The following values are all machine-learning estimates of the named functional's results, rather than calculations or measurements. Some random noise has been added.

Note that the surrogate r2SCAN+rVV10 relaxed interfacial work of separation for Ni(111) bonded to ZnAl2O4(001) (spinel structure) with C at a coverage of 0.27 ML in between (remark: this method failed a lab check: a work of adhesion's change between two substrates) is 1.4 J/m².
Next is a pair of adjacent defects in SiGe, ordered as zinc blende (the real alloy is random) comprising Ag on the Si sublattice and one Br atom in place of a host Si atom, where surrogate HSE06 puts the association energy (energy released on pairing, with all species neutral) at 1.29 eV.
For a defect pair in bixbyite Sc2O3 with O at an interstitial site next to interstitial O, the surrogate HSE06 neutral binding energy (referenced to the two isolated neutral defects, positive if pairing is favoured) is 0.2 eV.
Applied to SiGe (F-43m) with one S atom in an interstitial position sitting right next to Br substituting for Si, surrogate HSE06 gives the binding energy (drop in energy from two distant neutral defects to one neutral pair) as 2.2 eV.
The short answer is that the surrogate HSE06 binding energy (drop in energy from two distant neutral defects to one neutral pair) for interstitial Co paired with a single H atom replacing O at nearest-neighbour distance in HfSiO4 is about 3.69 eV.
